Values estimated by a neural network for known or invented materials.

With ML-r2SCAN meta-GGA, we obtain for Ru5PdZn6 (Immm) a maximum plasma energy ħω_p of 5.3 eV.